Estimates for ideal, clean interfaces

compound, method, remark, result
Sc(0001)–BiOCl(001) interface, ML-predicted r²SCAN+rVV10, this method failed a lab check: a work of adhesion's change between two substrates, reversible work per unit area to separate the interface into two free surfaces 1.69 J m⁻²
hexagonal Pt2B(0001)/hcp Er(0001), ML-predicted r²SCAN+rVV10, -, work per unit area to separate the interface into two free surfaces 4.59 J m⁻²
P63/mmc NbSe2(0001) on P4/mmm NbIr(101), ML-predicted r²SCAN+rVV10, -, work per unit area to separate the interface into two free surfaces 2.16 J m⁻²
tetragonal Hf2Ge(112)/hexagonal Mg(10-10), ML-predicted r²SCAN+rVV10, -, work per unit area to separate the interface into two free surfaces 2.36 J m⁻²
tetragonal PbTiO3(210)/rhombohedral KSmS2(10-14), ML-predicted r²SCAN+rVV10, -, work per unit area to separate the interface into two free surfaces 1.26 J m⁻²
β-Ta2N(0001)/rhombohedral MgAl2Se4(0001), ML-predicted r²SCAN+rVV10, this method failed a lab check: work of separation, work per unit area to separate the interface into two free surfaces 0.92 J m⁻²
orthorhombic CoGe2(111)/oP10-CrB4(101), ML-predicted r²SCAN+rVV10, -, work per unit area to separate the interface into two free surfaces 2.56 J m⁻²
P42/mnm MgH2(110) on Fdd2 Ba3P4(010), ML-predicted r²SCAN+rVV10, -, work per unit area to separate the interface into two free surfaces 0.57 J m⁻²
P4/mbm Hf3Ge2(100) on Pm-3m TlBr(110), ML-predicted r²SCAN+rVV10, this method failed a lab check: work of separation, work per unit area to separate the interface into two free surfaces 1.25 J m⁻²
Fm-3m Cu(100) on P6422 TaSi2(0001), ML-predicted r²SCAN+rVV10, -, work per unit area to separate the interface into two free surfaces 3.51 J m⁻²
tetragonal FePt(101)/trigonal Ag2F(01-11), ML-predicted r²SCAN+rVV10, -, work per unit area to separate the interface into two free surfaces 1.97 J m⁻²
hcp Er(10-10)/hexagonal MoN(10-10), ML-predicted r²SCAN+rVV10, -, work per unit area to separate the interface into two free surfaces 3.93 J m⁻²
Fm-3m Pt(100) on P63/mmc Ti2GaN(0001), ML-predicted r²SCAN+rVV10, -, work per unit area to separate the interface into two free surfaces 6.63 J m⁻²
C2/c Y2SiO5(20-1) on P212121 Ag2GeO3(001), ML-predicted r²SCAN+rVV10, -, work per unit area to separate the interface into two free surfaces 1.47 J m⁻²
cubic NbC(100)/α-Tl(0001), ML-predicted r²SCAN+rVV10, -, work per unit area to separate the interface into two free surfaces 0.95 J m⁻²
fcc Cu(110)/cubic YZn(100), ML-predicted r²SCAN+rVV10, -, work per unit area to separate the interface into two free surfaces 3.44 J m⁻²